Estimated by a model fitted to DFT

| Compound | Theory | Remark | Result |
|---|---|---|---|
| Fm-3m LaBi(100) on Fm-3m VN(100) | ML-r2SCAN+rVV10 | - | work of separation per unit area 1.1 J/m^2 |
| LuRh₂ (110) on a cubic C (100) substrate | ML-r2SCAN+rVV10 | this method failed a lab check: work of separation | work of separation per unit area 3.9 J/m^2 |
| LiBr (110) on a La₂Zr₂O₇ (110) substrate | ML-r2SCAN+rVV10 | - | work of separation per unit area 0.6 J/m^2 |
| interface between Cd (0001) and Ti-terminated Ti₂AlC (0001) | ML-r2SCAN+rVV10 | this method has passed no lab check, and failed one on pairs that react | interface separation energy 3.1 J/m^2 |
| Sr₂Nb₅O₉ (001) on a BaWO₄ (001) substrate | ML-r2SCAN+rVV10 | this method failed a lab check: work of separation | work of separation per unit area 1.3 J/m^2 |
| TaIr₃ (111) on a ScRh₃ (110) substrate | ML-r2SCAN+rVV10 | - | work of separation per unit area 4.5 J/m^2 |
| P6322 Ni3N(0001) on F-43m ZnSe(111)B | ML-r2SCAN+rVV10 | this method failed a lab check: work of separation | work of separation per unit area 2.1 J/m^2 |
| TaB₂ (0001) on a GaAs (110) substrate | ML-r2SCAN+rVV10 | this method failed a lab check: work of separation | work of separation per unit area 2.9 J/m^2 |
| interface between TiN (001) and LaOCl (001) | ML-r2SCAN+rVV10 | this method failed a lab check: a work of adhesion's change between two substrates | interface separation energy 0.5 J/m^2 |
| HoTl (111) on a BaPd (010) substrate | ML-r2SCAN+rVV10 | - | work of separation per unit area 1.3 J/m^2 |
| I4/mcm Ta2Ni(101) on P63/mcm Hf5Al3N(10-11) | ML-r2SCAN+rVV10 | - | work of separation per unit area 4.6 J/m^2 |
| SrSn (010) on a PtSn (101̄1) substrate | ML-r2SCAN+rVV10 | - | work of separation per unit area 1.7 J/m^2 |
| CdTe (110) on a BiInO₃ (100) substrate | ML-r2SCAN+rVV10 | - | work of separation per unit area 0.5 J/m^2 |
| P21/m Zn3Mo2O9(101) on P63mc CdS(11-20) | ML-r2SCAN+rVV10 | - | work of separation per unit area 0.5 J/m^2 |
| PtCoO₂ (0001) on a Ti (101̄1) substrate | ML-r2SCAN+rVV10 | - | work of separation per unit area 8 J/m^2 |
| ZrRu (100) on a GaO₂H (100) substrate | ML-r2SCAN+rVV10 | this method failed a lab check: work of separation | work of separation per unit area 2.7 J/m^2 |